Estimated by a model fitted to DFT

Formula  Method  Work of interfacial separation [J/m2]
tetragonal W₂B(101) grown on orthorhombic YGe₃(010)  ML-estimated r2SCAN+rVV10  4.1